Rough figures, taken from calculations and perturbed at random.

Based on approximate HSE06 hybrid DFT, the transition level above valence band (0/-1) for the complex formed by Mg substituting for Al and an Al-site vacancy in sapphire (aluminium oxide) (remark: Mg_Al–v_Al(0) can rearrange into a lower defect; Mg_Al–v_Al can rearrange into a lower defect) is estimated at 0.8 eV.
Question: For C on N's site next to Hf on Si's site in β-Si3N4 (P63/m), what is the transition level above valence band (+1/0) in approximate r2SCAN meta-GGA? Answer: about 0.36 eV.
Question: For the complex formed by C substituting for B and Si substituting for B in h-boron nitride (P63/mmc, No. 194), what is the transition level above valence band (+1/0) in approximate r2SCAN meta-GGA? Answer: 2.2 eV.
For the complex formed by Mg substituting for Si and an O-site vacancy in α-quartz silicon dioxide (P3221, No. 154), the approximate HSE06 hybrid DFT transition level above valence band (-1/-2) is 5.44 eV.
Density functional theory with approximate PBE0 puts the transition level above valence band (-1/-2) for an oxygen divacancy in hexagonal lanthanum(III) oxide (P-3m1, No. 164) at about 5.2 eV.
Going by approximate HSE06 hybrid DFT, the transition level above valence band (+5/+4) for the complex formed by C substituting for O and Cl substituting for O in alpha-aluminium oxide (remark: C_O–Cl_O(+5) may not be converged; C_O–Cl_O(+4) may not be converged; the host may rearrange around C_O–Cl_O(+4); the host may rearrange around C_O–Cl_O(+5)) should be about 0.87 eV.
The entry for the complex formed by Hf substituting for Ge and a Ge-site vacancy in alpha-quartz germanium oxide (remark: Hf_Ge–v_Ge(-2) can rearrange into a lower defect; Hf_Ge–v_Ge(-4) may not be converged) records the approximate r2SCAN meta-GGA transition level above valence band (-2/-4) as 3.58 eV.
Approximate r2SCAN meta-GGA transition level above valence band (0/-1) for the complex formed by Ca substituting for Ga and Cd substituting for Ga in hexagonal gallium(III) nitride: about 0.9 eV.
The approximate HSE06 hybrid DFT number for the transition level above valence band (+1/0) of N substituting for O in hexagonal germanium oxide is 1.65 eV.
For the transition level above valence band (-1/-2) of the complex formed by C substituting for O and N substituting for O in alpha-aluminium oxide (R-3c, No. 167), approximate r2SCAN meta-GGA yields about 4.26 eV.
If approximate r2SCAN meta-GGA is used for an oxygen divacancy in alpha-quartz germanium oxide (remark: at or just beyond a band edge in HSE06), the resulting transition level above valence band (-1/-2) is about 4.23 eV.
For a Ge vacancy in germanium-I, we find the approximate r2SCAN meta-GGA transition level above valence band (-2/-3) to be 0.87 eV.
We report the approximate PBE0 transition level above valence band (+4/+3) for the complex formed by N substituting for O and N substituting for O in rock-salt magnesia (remark: N_O–N_O(+4) may not be converged) as about 0.85 eV.
